Estimated by a model fitted to DFT

We ran estimated r2SCAN+rVV10 on orthorhombic Y3Ge5(001) deposited on face-centered cubic Pd(100) and found that its ideal work of separation (W_sep) is 4.3 J/m^2.

When orthorhombic YGe3(001) deposited on D0a Cu3Al(001) is calculated with estimated r2SCAN+rVV10, the ideal work of separation (W_sep) is 2.2 J/m^2.